Estimates for ideal, clean interfaces

formula, method, remark, work of separation [J/m²]
R-3 BaSnF6(10-10) on F-43m BeSe(100), ML-predicted r2SCAN+rVV10, -, 0.8
hexagonal Na3As(0001)/trigonal CaCd2As2(10-11) interface, ML-predicted r2SCAN+rVV10, -, 0.7
WC-type MoP(0001)/L12 CuAu3(100) interface, ML-predicted r2SCAN+rVV10, -, 4
cubic Ir(100)/monoclinic MoO2(100) interface, ML-predicted r2SCAN+rVV10, -, 2.2
antifluorite Mg2Si(110)/zinc-blende AlSb(110) interface, ML-predicted r2SCAN+rVV10, -, 1.7
tetragonal TaAs(101)/rhombohedral CrGeTe3(0001) interface, ML-predicted r2SCAN+rVV10, this method failed a lab check: work of separation, 0.7
tetragonal TeO2(100)/rhombohedral InF3(01-12) interface, ML-predicted r2SCAN+rVV10, -, 0.4
WC-type ZrTe(10-10)/cubic NaCl(110) interface, ML-predicted r2SCAN+rVV10, this method failed a lab check: work of separation, 0.3
rhombohedral AlF3(11-20)/cubic Li2S(110) interface, ML-predicted r2SCAN+rVV10, -, 1
cubic Fe4N(100)/fcc Pt(100) interface, ML-predicted r2SCAN+rVV10, -, 6.4
orthorhombic Sb2Se3(100)/tetragonal CaHI(001) interface, ML-predicted r2SCAN+rVV10, -, 0.2
hexagonal ZrNi3(0001)/L12 NbRh3(111) interface, ML-predicted r2SCAN+rVV10, -, 5.4
orthorhombic FeB(210)/hexagonal TaB2(10-11) interface, ML-predicted r2SCAN+rVV10, -, 3
pyrite-type CuS2(100)/orthorhombic Ni2Ge(100) interface, ML-predicted r2SCAN+rVV10, -, 1.5
bcc Cr(111)/cubic ZnSe(111)A interface, ML-predicted r2SCAN+rVV10, this method failed a lab check: work of separation, 2.3
cubic CoSi(100)/rhombohedral Zr3O(11-23) interface, ML-predicted r2SCAN+rVV10, -, 4.1